Surrogate-model predictions for known or invented materials.

Formula	Space group	Method	Bulk modulus [GPa]
MgAl<sub>2</sub>GeN<sub>4</sub>	I-42m	ML-DFT-LDA	190
PrIr2N2Cl5	Cmm2	ML-r2SCAN+rVV10	46
Mg5BaO6	C2/m	ML-r2SCAN+U	123
LiYTi<sub>2</sub>Sb<sub>4</sub>	P2/m	ML-r²SCAN	62
Ce2TaWN6	P21/c	ML-r²SCAN	235
Ni<sub>3</sub>RhPd<sub>2</sub>	P4/mmm	ML-r²SCAN	201
Er<sub>2</sub>Ti<sub>2</sub>Mn<sub>2</sub>Cr<sub>2</sub>Ni<sub>13</sub>	Imma	ML-r²SCAN	159
CoTaTe2	P21/c	ML-r²SCAN	28
Rh3AlN4	Cm	ML-r2SCAN+rVV10	223
La6Tm4Zn5Fe9	P-1	ML-r²SCAN	58
CaEu<sub>3</sub>In<sub>8</sub>Ir<sub>4</sub>	I4/mcm	ML-r²SCAN	80
Sc6O5	Cmmm	ML-r²SCAN	157
CaHgGe<sub>2</sub>Se<sub>6</sub>	P4/mmm	ML-r²SCAN	36
RaTiO<sub>3</sub>	P-1	ML-r²SCAN	53
Rb<sub>4</sub>NaU<sub>3</sub>Sn<sub>4</sub>S<sub>18</sub>	P2/m	ML-r2SCAN+rVV10	26
BaSc<sub>3</sub>O<sub>5</sub>	Cmcm	ML-r²SCAN	146